Neural-network predictions for materials that may not exist:

| formula | symmetry | system | functional | result |
|---|---|---|---|---|
| O4PtRu (010) surface | Cmmm, No. 65 | - | ML-r²SCAN | adsorption energy E_ads of O at the r2SCAN level 2.06 eV |
| C6Hf5Nb (10-11) surface | P-3m1, No. 164 | - | ML-RPBE | DFT-RPBE adsorption energy E_ads of N -0.57 eV |
| AlPdZr (130) surface | Cmcm, No. 63 | - | ML-r²SCAN | adsorption energy E_ads of F at the r2SCAN level -2.38 eV |
| Hf3ZrN4 | P63/mmc | (10-13) surface | ML-RPBE | CO adsorption energy (RPBE) -1.83 eV |
| CCaPdRh2 (001) surface | P4/mmm, No. 123 | - | ML-r²SCAN | OH adsorption energy using the regularized-restored SCAN (r²SCAN) functional -1.26 eV |
| GaIr2Pd (110) surface | Fm-3m, No. 225 | - | ML-RPBE | DFT-RPBE adsorption energy E_ads of N -0.22 eV |
| Sr3GeN | Pm-3m | (110) surface | ML-r²SCAN | adsorption energy E_ads of H at the r2SCAN level -0.93 eV |
| CMo2Ti (112) surface | Cmcm, No. 63 | - | an ML model of the study of adsorption in HSE06+D4 (starting from r2SCAN's structures) | adsorption energy E_ads of OH calculated using HSE06 with the D4 dispersion correction -2.26 eV |